Rough figures, taken from calculations and perturbed at random.

The predicted Schottky barrier height for holes for a Ti3Co electrode on a-HfO2 (remark: a learned potential made the glass; doubtful), using approximate r2SCAN with HSE06 band edges, is 4.59 eV.
If approximate r2SCAN+rVV10 with HSE06 band edges is used for a cubic Pd13Te3(110)/cubic IrSb3(110) Schottky contact (remark: this method failed a lab check: a barrier's change between two metals on one substrate), the resulting Schottky barrier height for holes is about -0.35 eV.
As for V2B3 on CdSe(0001) (remark: this method failed its lab check), the Schottky barrier height for holes with approximate r2SCAN with HSE06 band edges comes out at about 1.49 eV.
For the Schottky barrier height for holes for a hexagonal Ho(0001)/trigonal InSiTe3(0001) Schottky contact (remark: this method failed a lab check: a barrier's change between two metals on one substrate; 4f levels left out), the approximate r2SCAN+rVV10 with HSE06 band edges value is 0.99 eV.
Going by approximate r2SCAN with HSE06 band edges, the Schottky barrier height for holes for a film of MgCu2 on Si(110) (remark: this method failed its lab check) should be about 0.95 eV.
